# Predictions of a model fitted to DFT for materials that may not exist (not simulated directly)

Compound, Space group, System, Functional, Remark, (+/0) defect level above the top of the valence band [eV]
monoclinic HfS3, P21/m, sulfur-site phosphorus, ML-DD-RSH-CAM, further charges may be stable, 1.2
tetragonal CaMoO4, I41/a, molybdenum vacancy defect, ML-r²SCAN with HSE06 band edges, further charges may be stable, 2.4
orthorhombic ZnBe3Te4, Pmn21, hydrogen at an interstitial site, ML-DD-RSH-CAM, further charges may be stable, 0.7
monoclinic LiZnInSe3, Cm, indium on the zinc site, ML-HSE, further charges may be stable, 2.2
beta-LiAsSe2, -, arsenic-site palladium, ML-HSE, further charges may be stable, 0.2
Y2SnSiN4, I-4, As on Si's site, ML-r²SCAN with HSE06 band edges, further charges may be stable, 1.7
In2AlP3, Cmc21, interstitial Li, ML-r²SCAN with HSE06 band edges, further charges may be stable, 2.2
CaMg5Bi2As2, Fdd2, interstitial Ca, ML-HSE, further charges may be stable, 1.2
monoclinic Sc2Ni2BiSb, Pm, antimony vacancy defect, ML-HSE, further charges may be stable, 0.2
orthorhombic YF3, Pnma, fluorine-site sulfur, ML-HSE, further charges may be stable, 3.7
trirutile MgTa2O6, -, magnesium-site vanadium, ML-HSE, further charges may be stable, 3.4
Mg2Ba3Se5, I4/mmm, interstitial Ba, ML-HSE, further charges may be stable, 2.1
monoclinic BaCuInP2, C2/m, phosphorus on the copper site, ML-DD-RSH-CAM, further charges may be stable, 0.5
Cd4Se3S, P63mc, Fe on Se's site, ML-HSE, further charges may be stable, 1.1
Ti(SeO3)2, P21/c, interstitial H, ML-HSE, further charges may be stable, 3.4
YWN3, P21/m, interstitial H, ML-HSE, further charges may be stable, 2.3